Approximate values from a learned model

Q: What does ML-r2SCAN+rVV10 give for NbTeO4·5H2O [P-1, No. 2]?
A: The predicted band gap Eg is 2.39 eV.

Q: What does ML-hybrid DFT (HSE06) give for Tl3Sc3UTe8 [R-3m, No. 166]?
A: The predicted band gap Eg is 0.96 eV.

Task: estimate the ML-HSE06 + spin-orbit coupling result for Ge0.125Si0.875/Ge0.96875Si0.03125 on a (110) Ge substrate (remark: this method failed a lab check).
Answer: CBO (Si0.03125Ge0.96875 − Si0.875Ge0.125) 0.38 eV

Task: estimate the ML-r2SCAN+rVV10 with HSE06 band edges result for I41md NbAs(001) on F-43m AgI(110) (remark: this method failed a lab check).
Answer: Schottky barrier height for electrons 0.61 eV

Q: What does ML-r2SCAN with HSE06 band edges give for the ZnO(10-10)–Rh2Si interface (remark: this method failed a lab check)?
A: The Schottky barrier height for electrons is -0.06 eV.

Q: What does ML-DFT (r2SCAN) give for Ca2NbO3N [Pnma]?
A: The mh* is 1.63 m₀.

Q: What does ML-r2SCAN+rVV10 give for amorphous zirconium niobium hafnium oxide (Nb/(Zr+Nb+Hf) = 0.22, Hf/(Zr+Nb+Hf) = 0.2) (remark: a learned potential made the glass)?
A: The mass per unit volume is 6.11 g/cc.

Q: What does ML-r2SCAN with HSE06's shift give for amorphous Te-Se-Ta-S (32 at.% Se, 17 at.% Ta and 15 at.% S, balance Te) (remark: a learned potential made the glass; this method failed a lab check)?
A: The predicted band gap energy by the Tauc method is 1.01 eV.

Task: estimate the ML-DFT (r2SCAN) result for the (21-31) facet of Ga2Al3SeI9 [R-3, No. 148].
Answer: valence band maximum below the vacuum level 6.18 eV

Q: What does ML-r2SCAN+rVV10 give for amorphous Te-Ge-S (32 at.% Ge and 28 at.% S, balance Te) (remark: a learned potential made the glass)?
A: The modulus of elasticity is 20.9 GPa.

Q: What does ML-DFT (r2SCAN) give for Cs2CSe [I-42d, No. 122]?
A: The isotope-pure κph at T = 300 K, averaged over directions (BTE, r2SCAN) is 0.51 W/(m·K).

Task: estimate the ML-r2SCAN+rVV10 result for a neutral O-site vacancy in PdMn2O4 [C2/m, No. 12] (O-rich).
Answer: defect formation energy 2.73 eV